Predictions of a model fitted to DFT for real and hypothetical materials

ML-r²SCAN predicts that a crystalline Ir3Ag electrode on a-HfO2, with 4.5 interfacial O atoms per nm² (remark: a learned potential made the glass) has an unrelaxed work of adhesion of 1.94 J/m².